Crystal, Functional, Remark, n-type Schottky barrier height [eV]
hexagonal Ti (10-11)/cubic BAs (110) contact, ML-r²SCAN+rVV10 with HSE06 band edges, this method failed a lab check, 1.06
hexagonal La (0001)/cubic Mg2Sn (111) contact, ML-r²SCAN+rVV10 with HSE06 band edges, this method failed a lab check, -0.09